## film of crystalline Zr3Mo on hafnium oxide
ML-r2SCAN results
remark: a learned potential made the glass
unrelaxed work of separation: 3.67 J/m²

## (001) TcTi2O6 surface in P4_2/mnm
ML-r2SCAN results
ionization energy: 5.03 eV